This document contains no calculations or measurements, only machine-learned estimates of what each named method would give. Some random noise has been added.

The table lists the ML-predicted HSE06 neutral-pair binding energy (positive when the pair is more stable than its separate neutral parts) for the Ni interstitial paired with a single Zn atom replacing Si at nearest-neighbour distance in SiGe as 1.87 eV.
ML-predicted HSE06 neutral-state binding energy for Bi at a site normally held by Si immediately neighbouring a single Nb atom replacing Ge in SiGe (F-43m): about 1.6 eV.
Method: ML-predicted HSE06; property: trapping energy (energy released when the neutral cluster binds one more neutral interstitial); structure: an interstitial Nb atom held at a single As4V defect in germanium; value: 1.7 eV.
Within ML-predicted HSE06, the binding energy for SiGe, ordered as zinc blende (the real alloy is random) with Na at a site normally held by Ge sitting right next to a single Sc atom replacing Si (remark: all defects neutral) comes to 2.8 eV.
Evaluating the neutral complex binding energy for the Al_i defect adjacent to the F_Ge substitutional defect in SiGe (F-43m) with ML-predicted HSE06 gives about 3.99 eV.
As for a cluster of four P substituted next to a vacancy in silicon after capturing an extra Co atom between lattice sites, the trap binding energy (last interstitial only, all species neutral, positive if trapped) with ML-predicted HSE06 comes out at 3.06 eV.
The short answer is that the ML-predicted HSE06 binding energy (drop in energy from two distant neutral defects to one neutral pair) for the Sc-on-Si substitution directly beside a substitutional Y atom in silicon is 2.65 eV.
The pair dissociation energy (energy needed to split the neutral pair into isolated neutral defects) obtained with ML-predicted HSE06 for one Sr atom in place of a host Ge atom and N at an interstitial site side by side in Ge is 1.76 eV.
Q: What is the ML-predicted HSE06 defect binding energy (pair and separate parts all uncharged, positive means bound) for substitutional Y on the Ge site adjacent to the Ga-on-Si substitution in SiGe (F-43m)? A: 0.6 eV.
When the Au_Ge substitutional defect with a single Pt interstitial as its nearest neighbour in germanium is treated with ML-predicted HSE06, the defect binding energy (pair and separate parts all uncharged, positive means bound) is 1.09 eV.
The value we adopt for the ML-predicted HSE06 stepwise interstitial binding energy of Zr at an interstitial site attached to the dopant-decorated vacancy In3V in germanium (remark: all defects neutral) is about 1.57 eV.
